{"compound": "PtS2(0001) on a CaMg2As2(0001) substrate", "method": "ML-r2SCAN+rVV10", "remark": "this method failed a lab check", "interfacial work of separation [J/m2]": 0.56}
{"compound": "Na2Te(111) on an AgCl(100) substrate", "method": "ML-r2SCAN+rVV10", "remark": "this method failed a lab check", "interfacial work of separation [J/m2]": 0.63}
{"compound": "Pt(100) on a Lu2SiO5(11-1) substrate", "method": "ML-r2SCAN+rVV10", "remark": "this method failed a lab check", "interfacial work of separation [J/m2]": 1.38}
{"compound": "Pm-3m ThTe(110) on I4/mmm OsAl2(101)", "method": "ML-r2SCAN+rVV10", "remark": "this method failed a lab check", "interfacial work of separation [J/m2]": 2.28}
{"compound": "TiO2(112) [I4_1/amd] on a Si3Ge(210) [diamond structure (310)] substrate", "method": "ML-r2SCAN+rVV10", "remark": "this method failed a lab check", "interfacial work of separation [J/m2]": 1.30}
{"compound": "Fm-3m LuN(100) on R3m GeTe(11-20)", "method": "ML-r2SCAN+rVV10", "remark": "this method failed a lab check", "interfacial work of separation [J/m2]": 0.76}
{"compound": "HfIr3(110) on a XeF3(10-1) substrate", "method": "ML-r2SCAN+rVV10", "remark": "this method failed a lab check", "interfacial work of separation [J/m2]": 4.30}
{"compound": "CdSiAs2(101) on a RuAs2(001) substrate", "method": "ML-r2SCAN+rVV10", "remark": "this method failed a lab check", "interfacial work of separation [J/m2]": 1.46}
{"compound": "CoPt(001) on a RuAl(110) substrate", "method": "ML-r2SCAN+rVV10", "remark": "this method failed a lab check", "interfacial work of separation [J/m2]": 4.88}
{"compound": "Ba3In2O6(001) on a cubic TaN(100) substrate", "method": "ML-r2SCAN+rVV10", "remark": "this method failed a lab check", "interfacial work of separation [J/m2]": 1.69}
{"compound": "CdO(100) on a cubic GeTe(110) substrate, lattice match 4", "method": "ML-r2SCAN+rVV10", "remark": "this method failed a lab check", "interfacial work of separation [J/m2]": 0.72}
{"compound": "Zr2Se(010) on a TiAlN2(001) [rock salt (100)] substrate", "method": "ML-r2SCAN+rVV10", "remark": "this method failed a lab check", "interfacial work of separation [J/m2]": 2.35}
{"compound": "TmOI(001) on an InGa3N4(010) [wurtzite (11-20)] substrate", "method": "ML-r2SCAN+rVV10", "remark": "this method failed a lab check", "interfacial work of separation [J/m2]": 0.32}
{"compound": "F-43m GaSb(100) on Imma Zn2SnO4(100) [spinel (110)]", "method": "ML-r2SCAN+rVV10", "remark": "this method failed a lab check", "interfacial work of separation [J/m2]": 1.45}
{"compound": "TiIr3(110) on an OsAs2(010) substrate", "method": "ML-r2SCAN+rVV10", "remark": "this method failed a lab check", "interfacial work of separation [J/m2]": 3.31}
{"compound": "V3Si(110) on a SnO2(110) substrate", "method": "ML-r2SCAN+rVV10", "remark": "this method failed a lab check", "interfacial work of separation [J/m2]": 3.81}
{"compound": "Pnma Ca3AsN(100) on C2/m AlNbO4(110)", "method": "ML-r2SCAN+rVV10", "remark": "this method failed a lab check", "interfacial work of separation [J/m2]": 1.35}
{"compound": "Fm-3m PrN(100) on I4/mmm Ca2ZnN2(001)", "method": "ML-r2SCAN+rVV10", "remark": "this method failed a lab check", "interfacial work of separation [J/m2]": 0.95}
{"compound": "Fm-3m Ca(111) on Fddd TiGe2(111)", "method": "ML-r2SCAN+rVV10", "remark": "this method failed a lab check", "interfacial work of separation [J/m2]": 2.12}
{"compound": "CaSe(100) on a TiCoSb(100) substrate, lattice match 2", "method": "ML-r2SCAN+rVV10", "remark": "this method failed a lab check", "interfacial work of separation [J/m2]": 1.33}
{"compound": "Ag(100) on a GeS(100) substrate, lattice match 2", "method": "ML-r2SCAN+rVV10", "remark": "this method failed a lab check", "interfacial work of separation [J/m2]": 0.84}
{"compound": "Mo(110) on a Ni3Ge(100) substrate", "method": "ML-r2SCAN+rVV10", "remark": "this method failed a lab check", "interfacial work of separation [J/m2]": 5.40}
{"compound": "VN(100) on a Cu(100) substrate, lattice match 4", "method": "ML-r2SCAN+rVV10", "remark": "this method failed a lab check", "interfacial work of separation [J/m2]": 1.85}
{"compound": "Re(10-11) on an AlInP2(001) [zincblende (100)] substrate", "method": "ML-r2SCAN+rVV10", "remark": "this method failed a lab check", "interfacial work of separation [J/m2]": 2.91}